Neural-network predictions for possibly hypothetical materials:

At the ML-r2SCAN+rVV10 level, Bi4 Mn1 S7 (space group C2/m) shows a m$_{e}$* of 0.28 mₑ.

At the ML-r2SCAN level, Cr1 Ir2 Mn1 (space group Pm) shows an unscreened plasma frequency of 3.94 eV.

At the ML-r2SCAN level, Cd4 O10 Ti3(010) surface (space group Pbca) (from the bulk band edges) shows a valence band maximum below the vacuum level of 6.47 eV.

At the ML-r2SCAN level, ZnH$_{2}$ (zinc dihydride) (space group P4$_{1}$2$_{1}$2) shows a lattice contribution to the thermal conductivity at 300 K (directional average, single isotope per element, r2SCAN + BTE) of 5.8 W/m-K.

According to ML-r2SCAN, the (01-12) surface of TaTi2V (space group R32) has a surface energy per unit area of 2.15 J/m2.

According to ML-r2SCAN+rVV10, Co$_{2}$MnSi(111) (Fm$\bar{3}$m) covered by Pt(111) (Fm$\bar{3}$m) (remark: this method failed a lab check) has a work of separation of 4.97 J/m2.

According to ML-r2SCAN+rVV10, Au3 Rb1 S2 (space group P$\bar{3}$m1) has a formation energy per atom of -0.48 eV per atom.

At the ML-r2SCAN with HSE06's shift level, amorphous Si$_{32}$Sb$_{28}$Ti$_{40}$ (remark: a learned potential made the glass; this method failed a lab check) shows an estimated Tauc band gap of 2.03 eV.

According to ML-r2SCAN+rVV10, amorphous Al$_{26}$Te$_{74}$ (remark: a learned potential made the glass) has a density (d) of 5.00 g/cc.

According to ML-r2SCAN, LiHfReF6 (space group Pbca) has a shear modulus of elasticity of 29.7 GPa.

At the ML-r2SCAN level, Ru and Cr on each other's sites in Ru2CrNi (space group Fm-3m) (charge: 0) shows a defect formation energy E$_{form}$ of a closely spaced antisite pair of -0.04 eV.

According to ML-r2SCAN+rVV10, Sr3Si4Ge2S15 (space group P-1) has an estimated band gap E$_{g}$ of 2.87 eV.

According to ML-r2SCAN+rVV10, amorphous Pb62H25O13 at 2.255 g/cm³ (remark: a learned potential made the glass) has an elastic modulus of 43.6 GPa.

According to ML-r2SCAN, quasi-harmonic to first order, Ba3 V4 (space group R$\bar{3}$m) has a r²SCAN orientation-averaged coefficient of linear thermal expansion at 300 K of 16.1 10⁻⁶/K.

According to ML-r2SCAN, an isolated Ga solute atom in Ti (titanium) (space group P6/mmm) has an enthalpy of solution from the pure element of -1.08 eV.

At the ML-r2SCAN level, Sr6FeNi2Mo3RhN2 (space group P4/mmm) shows a shear modulus of elasticity of 36.2 GPa.

According to ML-r2SCAN+U, Ca1 Cr2 O6 Ti1 (space group C2/c) (remark: without LO-TO splitting) has a highest-frequency Γ mode without LO–TO splitting of 766 cm^-1.

According to ML-r2SCAN+rVV10, Cs2 La2 S1 Te3 (space group P3m1) has a hole mass of 0.98 mₑ.

At the ML-r2SCAN+rVV10 level, Sr3Cu2O4 (space group R-3m) shows a K$_{0}$ of 83 GPa.

At the ML-r2SCAN level, Ir4 Rh2 Zr1 (space group I4/mmm) shows an unscreened plasma frequency of 5.18 eV.

At the ML-r2SCAN level, amorphous 73TeO$_{2}$-27WO$_{3}$ (mol%) (remark: a learned potential made the glass) shows an ε$_{s}$ of 24.6.

At the ML-r2SCAN level, a film of MgPt on a-HfO$_{2}$, with 7 interfacial O atoms per nm² (remark: a learned potential made the glass; this method failed a lab check) shows an effective work function of 4.65 eV.

According to ML-r2SCAN, the CuAl/Si(100) interface, with segregated P has an interface energy per unit area of 1.04 J/m2.

According to ML-r2SCAN, Al1 As1 Cd2 O6 (space group P2$_{1}$) (remark: without LO-TO splitting) has a highest-frequency Γ mode without LO–TO splitting of 798 cm^-1.